According to ML-r²SCAN+U, FeMn$_{3}$LiO$_{8}$ (space group Cm) has a hole mass of 5 m_0.

According to ML-r²SCAN+rVV10, Rb2K3AgP2 (space group P63/mmc) has a hole mass of 3.1 m_0.

At the ML-DFT (r2SCAN) level, Lu2B4O9 (space group P-1) shows a hole mass of 9 m_0.

At the ML-r²SCAN+rVV10 level, Fr4RbBr5 (space group Immm) shows a hole mass of 3 m_0.